Formula  Symmetry  Method  Estimated band gap [eV]
SrMgPdGa  R3m  ML-DFT-r2SCAN  0.00
SrMn5Cl12  I213  ML-r²SCAN+rVV10  3.53